Estimates for ideal, clean interfaces

Formula  Functional  Remark  Interfacial work of separation [J m⁻²]
film of InTe(110) on ScNiSb(110)  ML-estimated r²SCAN+rVV10  this method failed a lab check: work of separation  1.89
HfGeO4(001) (scheelite type)/RuAl(110) interface  ML-estimated r²SCAN+rVV10  this method failed a lab check: a work of adhesion's change between two substrates  1.55
R-3m Ti8C5(01-12) on Fm-3m La(100)  ML-estimated r²SCAN+rVV10  -  1.99
film of ZnSnSb2(110) on c-BN(110)  ML-estimated r²SCAN+rVV10  -  0.32
film of tetragonal BaTiO3(110) on Ca3WO6(010)  ML-estimated r²SCAN+rVV10  -  2.51
Fm-3m Cu(111) on Pnma K2SO4(001)  ML-estimated r²SCAN+rVV10  this method failed a lab check: work of separation  0.32
film of NbIr3(100) on TiB2(10-12)  ML-estimated r²SCAN+rVV10  -  5.33
I-4 BAsO4(100) on P4/mmm K2PtCl4(001)  ML-estimated r²SCAN+rVV10  -  0.27
film of Ti2C(111) on Hf(10-10)  ML-estimated r²SCAN+rVV10  -  5.07
P213 ZrOS(110) on Pm-3m KMgF3(110)  ML-estimated r²SCAN+rVV10  -  1.13
film of MoP(10-11) on YAg(100)  ML-estimated r²SCAN+rVV10  -  3.32
film of Ta6S(001) on monoclinic MoO2(100)  ML-estimated r²SCAN+rVV10  -  3.26